NiAs2S6 (R3) was studied in ML-r2SCAN+rVV10, where its plasma frequency ωp equals 1.0 eV. Within ML-PBEsol + spin-orbit coupling, Ti2NbPt3 (Imma) is found to have an electron-phonon resistivity at 300 K of 24 uOhm cm. Sr6Al3V3Pd3Ru (P1) was studied in ML-r²SCAN, where its E_f equals -0.3 eV per atom. W(110) on top of YVO4(100) was studied in ML-r2SCAN+rVV10 with HSE06 band edges, where its ΦBn equals 0.4 eV. Within ML-r2SCAN+rVV10, amorphous Y80Sr20 oxide (remark: a learned potential made the glass) is found to have a modulus of elasticity of 93 GPa. Within ML-r2SCAN+U, P3O4 (Fmmm) is found to have an E_f of -1.5 eV per atom. Within ML-r²SCAN, the GeI3 (0001) surface (R-3) is found to have an E_vac − E_VBM of 6.6 eV. Within ML-r2SCAN on a learned potential's paths, Ra migration by the vacancy mechanism in Ra3SnO (Pm-3m) (charge: 2, path: the easiest) is found to have a migration energy of 0.6 eV.